Rough figures, taken from calculations and perturbed at random

baddeleyite-type HfO$_{2}$, complex formed by a Ti dopant on a Hf site and an O vacancy (TiHf–VO) by approximate HSE06 → binding energy (positive if they attract) (Ti_Hf(-1) + v_O(+1) → Ti_Hf–v_O(0)) 0.84 eV